* rhombohedral Cu3RhLa4 (R3m): ML-r2SCAN N(E_F) with SOC 0.80 per eV per atom
* monoclinic InAg2Mg2 (001) (C2/c): ML-r2SCAN tensile surface stress τ averaged over in-plane directions 0.93 N/m
* hexagonal SnPrLi (P6_3mc): ML-r2SCAN λ at the reflectance dip 444 nm
* rhombohedral FrKB2Br8 (R-3): ML-r2SCAN shifted to the HSE06 gap+SOC linear absorption coefficient (direct transitions, 589 nm) 0.0 per μm
* tetragonal barium aluminum tantalate (I4/m): ML-HSE06 electronic polarizability 15.6 Å³ per formula unit
* hexagonal Hf2CAs (P6_3/mmc): ML-r2SCAN tensile modulus 285 GPa
* LiGeBiTe3 (P3m1): ML-HSE06 estimated band gap including spin-orbit coupling 0.71 eV
* KF (Fm-3m): ML-r2SCAN energy difference between the first and second conduction bands 4.21 eV
* monoclinic VInLa2O6 (P2_1/c): ML-r2SCAN+U and HSE06 electronic polarizability 16.7 Å³ per formula unit
* tetragonal AgTiLa (P4/nmm): ML-r2SCAN maximum plasma frequency 3.33 eV
* tetragonal MoAg2Co6Zn4Nb3 (P4/mmm): ML-r2SCAN interband contribution to ε_2 at 2 eV 29.8
* rhombohedral AlScTe (R-3m): ML-r2SCAN+rVV10 average sound velocity 2.40 km/s
* triclinic C8H6BrSb (P-1): ML-r2SCAN+rVV10 shifted to the HSE06 gap Abbe number 15.2
* Pr5Si2O8(SeO3)3F (P-1), N on O's site, in the growth that favours it most: ML-r2SCAN with HSE06 band edges (remark: further charges may be stable) formation energy at the VBM for charge state +1 2.36 eV
* Pd4RhZn5 (P4/mmm): ML-r2SCAN Debye temperature T_D 328 K
* rhombohedral Pt4Sc3 (R-3): ML-r2SCAN D_calc 12.3 g/cc